Estimated by a model fitted to DFT

We ran surrogate r2SCAN+rVV10 on ZrTe2(0001) on Ca4Bi2O(001) (remark: this method failed a lab check: work of separation) and found that its interfacial work of separation is 0.56 J/m². We ran surrogate r2SCAN+rVV10 on TaB(010) on P(010) (remark: this method failed a lab check: work of separation) and found that its interfacial work of separation is 2.76 J/m². We ran surrogate r2SCAN+rVV10 on Cu(100) on Ag2BaGeS4(100) (remark: this method failed a lab check: work of separation) and found that its interfacial work of separation is 1.29 J/m². When LaCd(111) on trigonal SiO2(10-10) is calculated with surrogate r2SCAN+rVV10 (remark: this method failed a lab check: work of separation), the interfacial work of separation is 3.24 J/m². When Cu(111) on PdAs2(110) is calculated with surrogate r2SCAN+rVV10, the interfacial work of separation is 1.94 J/m². When Rh(100) on Sb2AsS2(20-1) is calculated with surrogate r2SCAN+rVV10 (remark: this method failed a lab check: work of separation), the interfacial work of separation is 2.51 J/m². When InTe(111) on ZnTe(110) is calculated with surrogate r2SCAN+rVV10 (remark: this method failed a lab check: work of separation), the interfacial work of separation is 0.4 J/m². When the Al-ended 312 MAX-type Ti3AlC2(0001)–Ce(001) interface is calculated with surrogate r2SCAN+rVV10 (remark: this method has passed no lab check, and failed one on pairs that react), the interfacial work of separation is 2.56 J/m². When ZnTe(111)A on Se(10-10) is calculated with surrogate r2SCAN+rVV10, the interfacial work of separation is 0.27 J/m². When ScGe2(010) on PtSe2(0001) is calculated with surrogate r2SCAN+rVV10, the interfacial work of separation is 1.42 J/m². We ran surrogate r2SCAN+rVV10 on Fm-3m VN(100) on Imma BaPbO3(121) (remark: this method failed a lab check: work of separation) and found that its interfacial work of separation is 3.07 J/m². We ran surrogate r2SCAN+rVV10 on Ti(0001) on Ru(0001) and found that its interfacial work of separation is 5.82 J/m². We ran surrogate r2SCAN+rVV10 on YZn(110) on Pd2Ge(10-10) and found that its interfacial work of separation is 3.2 J/m². We ran surrogate r2SCAN+rVV10 on Ga(010) on GaN(11−20) (wurtzite structure) (remark: this method failed its lab check) and found that its interfacial work of separation is 1.64 J/m². When W5Si3(101) on Mo5Ge3(110) is calculated with surrogate r2SCAN+rVV10, the interfacial work of separation is 4.46 J/m². We ran surrogate r2SCAN+rVV10 on Pt(100) on Ba3V2O8(01-12) (remark: this method failed a lab check: work of separation) and found that its interfacial work of separation is 0.81 J/m². When PtSe2(0001) on Ir(100) is calculated with surrogate r2SCAN+rVV10, the interfacial work of separation is 2.02 J/m². When InP(100) on LiZnP(110) is calculated with surrogate r2SCAN+rVV10, the interfacial work of separation is 0.81 J/m². We ran surrogate r2SCAN+rVV10 on TiC(100) on Zr2Ni(101) and found that its interfacial work of separation is 2.8 J/m². We ran surrogate r2SCAN+rVV10 on Fd-3m TiW(111) [bcc (111)] on R-3m YOF(0001) (remark: this method failed a lab check: work of separation) and found that its interfacial work of separation is 1.19 J/m². We ran surrogate r2SCAN+rVV10 on Co2AlSi2(0001) on SiO2(101) [I-42d] (remark: this method failed a lab check: work of separation) and found that its interfacial work of separation is 1.85 J/m². We ran surrogate r2SCAN+rVV10 on Ni3Sn4(001) on Ta2Ni(101) and found that its interfacial work of separation is 3.56 J/m². When MoP(10-10) on CuCrO2(1-102) is calculated with surrogate r2SCAN+rVV10 (remark: this method failed a lab check: work of separation), the interfacial work of separation is 1.12 J/m². When Fm-3m Al(110) on C2/m Y2Si2O7(110) is calculated with surrogate r2SCAN+rVV10 (remark: this method failed a lab check: work of separation), the interfacial work of separation is 0.94 J/m². When LaH2(110) on ScNi2(110) is calculated with surrogate r2SCAN+rVV10, the interfacial work of separation is 2.29 J/m². We ran surrogate r2SCAN+rVV10 on Nb6C5(110) on Pt(100) and found that its interfacial work of separation is 4.6 J/m². When the anti-CdI2-type Ta2C(0001)–Pt(001) interface is calculated with surrogate r2SCAN+rVV10 (remark: this method has passed no lab check, and failed one on pairs that react), the interfacial work of separation is 6.9 J/m². We ran surrogate r2SCAN+rVV10 on Pm-3m Ba3SnO(110) on Pm-3m KMgF3(100) (remark: this method failed a lab check: work of separation) and found that its interfacial work of separation is 0.44 J/m². We ran surrogate r2SCAN+rVV10 on NaCl(110) on BaF2(111) and found that its interfacial work of separation is 0.39 J/m². We ran surrogate r2SCAN+rVV10 on InP(111)B on PbSe(111) and found that its interfacial work of separation is 1.08 J/m². We ran surrogate r2SCAN+rVV10 on the rock salt-type KCl(001)–Ir(001) interface (remark: this method failed a lab check: a work of adhesion's change between two substrates) and found that its interfacial work of separation is 0.51 J/m². When Ti3AlC2(0001) on WTe2(001) is calculated with surrogate r2SCAN+rVV10, the interfacial work of separation is 2.07 J/m².